ML estimates for real and hypothetical materials (not calculations):

Rh2ScB3 in Cmcm, No. 63, (1 3 0) surface by ML-r2SCAN meta-GGA => surface energy 1.96 J m⁻²
NiSi2 (111)–1L MoS2 interface by ML-r2SCAN+rVV10 with HSE06 band edges (remark: this method failed a lab check) => Schottky barrier height for electrons 0.50 eV
PrSF in P4/nmm, No. 129, interstitial Sc by an ML model of the study of a defect (r2SCAN+rVV10, against HSE06's band edges) (remark: further charges may be stable) => formation energy of the defect with the Fermi level at mid-gap, under growth conditions that favour it 1.71 eV
Ba4Hf3TiO12 in Amm2 by ML-r2SCAN meta-GGA => modulus of rigidity (G) 98 GPa
Fe2CuGe2 in contact with AlGaN2 (10-10) by ML-r2SCAN with HSE06 band edges (remark: this method failed a lab check) => Schottky barrier height for electrons 1.83 eV
Sc2Sm6PC2S3 in P-62m, No. 189, (30-32) surface by ML-r2SCAN meta-GGA => vacuum work function 2.78 eV
Ti4Fe2Sr2O13 in C2/m, No. 12 by ML-r2SCAN+U => CBM effective mass 8.2 m0
Ni4Cu4La3Ba21 in R3m, No. 160 by ML-PBEsol+SOC => electrical resistivity at 300 K 142 μΩ·cm
Hg in Fm-3m, dilute La solute by ML-r2SCAN meta-GGA => heat of solution ΔH_sol from the pure element -1.99 eV
TcFe2MnO6 in R3, No. 146 by ML-HSE06 hybrid DFT => optical permittivity ε_opt 6.76
Ga5CaLaS10 in P21/c, No. 14, (1 0 -2) surface, from the bulk band edges by ML-HSE06 hybrid DFT => ionization potential 6.67 eV
FeRb2H5 in P4/mmm, No. 123 by ML-r2SCAN meta-GGA => ΔEf -0.16 eV atom⁻¹